compound & symmetry & case & method & result \\
\hline
Sc2AgSb3Te7 & P-1 & - & ML-r2SCAN+D4 & shear modulus 18.0 GPa \\
Sr6Pd2In & Immm & (101) surface & ML-r2SCAN+rVV10 & surface formation energy 0.59 J/m² \\
barium strontium zinc phosphide BaSrZnP2 & Cmc2_1 & diffusion of interstitial Ba, ion charge: 2, path: the easiest & ML-HSE06 on a learned potential's paths & activation barrier for hopping 0.65 eV \\
Al2CrCu4Si2Pt2 & Immm & - & ML-DFT (r2SCAN) & ωp 3.39 eV \\